Formula	Symmetry	Functional	Result
Ca4Mg2Co3Cu3Ge2	Pc	ML-r2SCAN, quasi-harmonic to first order	r2SCAN-calculated average linear thermal expansivity at T = 300 K 15.3 ppm/K
Cu13Y3	P4/mmm	ML-r2SCAN, quasi-harmonic to first order	r2SCAN-calculated average linear thermal expansivity at T = 300 K 16.0 ppm/K
BiV2O5	Pmmn	ML-r2SCAN+U	orientation-averaged linear expansion coefficient α(300 K) 7.4 ppm/K
Al2 Mn1 Y1	Cmcm, no. 63	ML-DFT (r2SCAN)	orientation-averaged linear expansion coefficient α(300 K) 12.7 ppm/K
Al1 Cr1 Se4 Zn1	Imma, no. 74	ML-r2SCAN, quasi-harmonic to first order	r2SCAN-calculated average linear thermal expansivity at T = 300 K 8.8 ppm/K
La6PtO12	R-3	ML-r2SCAN, quasi-harmonic to first order	r2SCAN-calculated average linear thermal expansivity at T = 300 K 9.6 ppm/K
Y15Zr2Sn6Te16	P-3m1	ML-r2SCAN, quasi-harmonic to first order	r2SCAN-calculated average linear thermal expansivity at T = 300 K 10.8 ppm/K
VGd3	I4/mmm	ML-DFT (r2SCAN)	orientation-averaged linear expansion coefficient α(300 K) 12.0 ppm/K